Machine-learning estimates, not calculations

P4/mmm FePt (100) on a P-6m2 MoP (10-10) substrate; ML-predicted r2SCAN+rVV10; work of interfacial separation 4.08 J/m2
Cmcm FeAl6 (001) on a Pm-3m TiTc (111) substrate; ML-predicted r2SCAN+rVV10; work of interfacial separation 4.82 J/m2
P4/mbm Mo3B2 (100) on a P-4m2 CdZnTe2 (001) [zincblende (100)] substrate; ML-predicted r2SCAN+rVV10 (remark: this method failed a lab check: work of separation); work of interfacial separation 2.5 J/m2
P-3m1 SrZn2P2 (0001) on a P63mc CdS (10-10) substrate; ML-predicted r2SCAN+rVV10; work of interfacial separation 0.95 J/m2
Pnna GeAsSe (001) on a Fm-3m Cs2SnCl6 (100) substrate; ML-predicted r2SCAN+rVV10; work of interfacial separation 0.15 J/m2
Pm-3m Pd3Sn (100) on a Fm-3m TaC (100) substrate; ML-predicted r2SCAN+rVV10; work of interfacial separation 2.91 J/m2
I4/mmm Pa(101) on P-43m Cu3TaTe4(110); ML-predicted r2SCAN+rVV10 (remark: this method failed a lab check: work of separation); work of interfacial separation 1.86 J/m2
Pm-3m NdHg (110) on a Cmcm Zr3AlN (010) substrate; ML-predicted r2SCAN+rVV10; work of interfacial separation 2.67 J/m2
P63/mmc Tl (10-11) on a Pnnm OsSb2 (101) substrate; ML-predicted r2SCAN+rVV10 (remark: this method failed a lab check: work of separation); work of interfacial separation 1.38 J/m2
P6/mmm NbB2 (0001) on an Im-3m Mo (110) substrate; ML-predicted r2SCAN+rVV10; work of interfacial separation 5.47 J/m2
W (110)/Ta-terminated Ta2B (001) (CuAl2 structure) interface; ML-predicted r2SCAN+rVV10 (remark: this method has passed no lab check, and failed one on pairs that react); work of separation (WoS) 5.88 J/m2
Pm-3m TmTl (111) on a Fm-3m Ir2P (111) substrate; ML-predicted r2SCAN+rVV10; work of interfacial separation 3.25 J/m2
P-6m2 NbN (10-11) on a Fm-3m Ir (111) substrate; ML-predicted r2SCAN+rVV10; work of interfacial separation 4.8 J/m2
Pnma ThS2 (100) on an I41/amd Mg2NF (001) substrate; ML-predicted r2SCAN+rVV10; work of interfacial separation 0.55 J/m2
Pm-3m BaZrO3 (100) on a R-3m GaGeTe (0001) substrate; ML-predicted r2SCAN+rVV10; work of interfacial separation 0.34 J/m2
I-42m Cu2CdSnTe4(101) on I41/amd ScVO4(100); ML-predicted r2SCAN+rVV10; work of interfacial separation 0.33 J/m2
P6322 Ni3N (10-11) on a P63/mmc Re (0001) substrate; ML-predicted r2SCAN+rVV10; work of interfacial separation 4.73 J/m2
Fm-3m Ag (111) on a Pnnm PtGe2 (010) substrate; ML-predicted r2SCAN+rVV10; work of interfacial separation 1.81 J/m2
P-6m2 MoP (10-11) on an I41/amd Mo2N (100) substrate; ML-predicted r2SCAN+rVV10; work of interfacial separation 3.64 J/m2
Pnma Ir2Si (001) on a P21/c Pt5Se4 (001) substrate; ML-predicted r2SCAN+rVV10; work of interfacial separation 2.02 J/m2
P-3m1 ZrTe2 (0001) on a Fd-3m C (111) substrate; ML-predicted r2SCAN+rVV10 (remark: this method failed a lab check: work of separation); work of interfacial separation 1.05 J/m2
I4/mmm WSi2 (110) on a Cmc21 Cs2S3 (110) substrate; ML-predicted r2SCAN+rVV10 (remark: this method failed a lab check: work of separation); work of interfacial separation 0.79 J/m2
Pnma ThSe2 (101) on a F-43m ZrCoBi (110) substrate; ML-predicted r2SCAN+rVV10; work of interfacial separation 1.67 J/m2
I4/mmm SrGa4(112) on P63/mmc AlTi4N3(0001); ML-predicted r2SCAN+rVV10; work of interfacial separation 3.1 J/m2
P63/mmc Tm(10-11) on P6/mmm YGa2(0001); ML-predicted r2SCAN+rVV10; work of interfacial separation 2.82 J/m2
Fm-3m Ca(100) on R3m MoS2(0001); ML-predicted r2SCAN+rVV10 (remark: this method failed a lab check: work of separation); work of interfacial separation 1.36 J/m2
Pd(111) on Al-ended V2AlC(0001) (211 MAX structure); ML-predicted r2SCAN+rVV10 (remark: this method has passed no lab check, and failed one on pairs that react); work of separation (WoS) 4.93 J/m2
P-3m1 ZrTe2 (0001) on a Pa-3 PdAs2 (110) substrate; ML-predicted r2SCAN+rVV10; work of interfacial separation 0.43 J/m2
P-6m2 WC (10-11) on a P-62m TaN (10-10) substrate; ML-predicted r2SCAN+rVV10; work of interfacial separation 4.76 J/m2
P-3m1 SnSe2 (0001) on a P-421m BaTe3 (100) substrate; ML-predicted r2SCAN+rVV10; work of interfacial separation 0.2 J/m2
Pnma TiB (001) on an I4/mmm Ba2ZrS4 (001) substrate; ML-predicted r2SCAN+rVV10 (remark: this method failed a lab check: work of separation); work of interfacial separation 1.65 J/m2
Pnma IrGe (001) on a P63/mmc Tm (10-10) substrate; ML-predicted r2SCAN+rVV10; work of interfacial separation 4.44 J/m2